# Output of a DFT surrogate for real and hypothetical materials (not calculations)

ML-r2SCAN+rVV10 with HSE06 band edges run on 1L PtS2/Ru(0001) interface (remark: this method failed a lab check) finished: n-SBH = 1.26 eV